Output of a DFT surrogate.

At the ML-DFT-r2SCAN level, the (116) surface of ZnPd7 (I4/mmm) shows a γ_surf of 1.56 J/m2. At the ML-DFT-r2SCAN level, the (11-20) surface plane of rhombohedral Sr2Rh15Zn2 (R-3m) shows a γ_surf of 1.80 J/m2. At the ML-DFT-r2SCAN level, the (112) surface of GeW2B (Cmcm) shows a γ_surf of 1.79 J/m2. At the ML-DFT-r2SCAN level, the (100) surface plane of orthorhombic PdTi2O6 (Pnnm) shows a γ_surf of 1.09 J/m2.